an ML model of a dielectric-dependent hybrid+SOC gives the Pb0.5Ca0.5TiO3/PbTi0.75Hf0.25O3 interface, strained to PrScO3 (001) (remark: this method failed a lab check) a valence band discontinuity ΔEv (positive if higher in Ca0.5Pb0.5TiO3) of 0.15 eV.

ML-r2SCAN+rVV10 predicts that monolayer BiOI on Pt(111) has an unrelaxed work of separation W_sep of 0.61 J/m2.

ML-DFT (r2SCAN) predicts that Sb8O11 (P-1) has a G-modulus of 15.0 GPa.

ML-r2SCAN+rVV10 with HSE06 band edges predicts that monolayer BiOCl on PdTe2 (remark: this method failed a lab check) has an n-type barrier height of 0.11 eV.

ML-DFT (r2SCAN) gives amorphous BN:H (65 at.% B, 9 at.% N and 26 at.% H, 1.966 g/cm3) (remark: a learned potential made the glass) a low-frequency dielectric constant of 9.1.

ML-r2SCAN+rVV10 with HSE06 band edges gives the cubic SnF3 (111)/hexagonal BN (0001) heterojunction a valence band discontinuity ΔEv (positive if higher in SnF3) of -0.73 eV.

ML-DFT (r2SCAN) gives the (11-1) Y5ZrP6 surface (C2/m) a meta-GGA (r2SCAN) adsorption energy for *O of -0.83 eV.

ML-DFT (r2SCAN) gives TiZn3 on AlGaN2(0001) an interface energy of 0.13 J/m2.

ML-r2SCAN+rVV10 with HSE06 band edges predicts that Ga (010)/BaWO4 (101) (scheelite structure) has an n-type barrier height of 2.83 eV.

ML-DFT (r2SCAN) gives the (021) NbVSi6Ru surface (C222) a surface energy of 1.83 J/m2.

ML-r2SCAN+rVV10 with HSE06 band edges predicts that the cubic TbHg (100)/trigonal Te (10-10) interface (remark: this method failed a lab check; 4f levels left out) has an n-type barrier height of 0.32 eV.

ML-DFT (r2SCAN) gives TmPt4Al2 (Pnnm) a formation energy of -1.15 eV per atom.

ML-DFT (r2SCAN) predicts that V_Si^0 in Y2TmFe23Si6 (P42mc) (Si-rich chemical potentials) has a formation energy of 2.70 eV.

ML-DFT (r2SCAN) gives the (21-31) ScZn4Ga surface (P6/mmm) a surface energy of 1.07 J/m2.

ML-DFT (r2SCAN) predicts that KBa7Ga42Pt28 (I-42m) has a plasma frequency ωp of 2.58 eV.

ML-HSE06+SOC predicts that the Mg0.125Cd0.125Hg0.75O/In0.1875Al0.3125Ga0.5N interface, strained to ZnO (0001) (remark: this method failed a lab check) has a conduction band discontinuity ΔEc (positive if higher in In0.1875Al0.3125Ga0.5N) of 1.10 eV.

ML-r2SCAN with HSE06's shift predicts that amorphous Al13.5Hf12.8Si9.3O64.4 (remark: a learned potential made the glass; this method failed a lab check) has a predicted optical band gap (Tauc) of 5.95 eV.

ML-r2SCAN+rVV10 gives Eu2V5Si3 (R-3m) a predicted Eg of 0.00 eV.

ML-DFT (r2SCAN) predicts that the interchange of one Cd atom and one Rh atom in CdRhO3 (Cmcm) (charge: 0) has an energy required to interchange two atoms on nearby lattice sites of 2.64 eV.

ML-DFT (r2SCAN) predicts that Sr10Ag12Sn12Ir (P-3m1) has an incompressibility of 50.2 GPa.

ML-r2SCAN+rVV10 with HSE06 band edges predicts that Re (0001)/LiAlO2 (100) (γ-LiAlO2 structure) has an n-type barrier height of 2.42 eV.

ML-DFT (r2SCAN) predicts that amorphous SiO2/HfO2 with a mixed-oxide dipole layer (75% Ta, 25% Tl) (remark: a learned potential made the glass; this method failed a lab check; the HfO2 is largely crystalline) has a Vth change of -0.452 V.

ML-r2SCAN with HSE06 band edges gives Al_Mg in MgSeO4 (Cmcm) (remark: further charges may be stable) a (+/0) CTL above the VBM of 3.93 eV.

ML-DFT (r2SCAN) gives La2Y10Zr6V3Ni2 (C2/m) a predicted Eg of 0.00 eV.

ML-r2SCAN+rVV10 gives amorphous germanium-arsenic-tellurium (9 at.% Ge, 4 at.% As and 87 at.% Te) (remark: a learned potential made the glass) a formation energy per atom of 0.11 eV per atom.

ML-r2SCAN+rVV10 predicts that Cs2PbFCl3 (I4mm) has an electron effective mass m* of 0.51 m_0.

ML-DFT (r2SCAN) predicts that a solid solution of barium in palladium at a temperature of 900 K has a grain boundary segregation free energy of -1.37 eV.

ML-r2SCAN+rVV10 gives amorphous Zn66Ge23Al11 oxide (remark: a learned potential made the glass) a formation energy per atom of -1.82 eV per atom.

ML-r2SCAN+rVV10 predicts that C8H16CaO9P2 (C2/c) has a predicted Eg of 5.19 eV.

ML-DFT (r2SCAN) gives amorphous Hf26.1B8.7Zr4.7O32.1N28.4 (remark: a learned potential made the glass) a low-frequency dielectric constant of 21.5.

ML-r2SCAN+U predicts that Ca4Cr2In3W3O19 (P21) has an electron effective mass m* of 1.92 m_0.

ML-DFT (r2SCAN) predicts that Sr6Mg5In (Cmmm) has a plasma frequency ωp of 3.52 eV.